Rough figures, taken from calculations and perturbed at random

wurtzite beryllium oxide, interstitial chromium (Cr(i)) diffusion, q=0, unpaired electrons: 4; approximate HSE06; migration energy (Em) for three-dimensional transport 2.47 eV
GaSb [F-43m], K migration by the interstitial mechanism, zinc-blende, charge +1; approximate r²SCAN; migration energy (Em) for three-dimensional transport 1.59 eV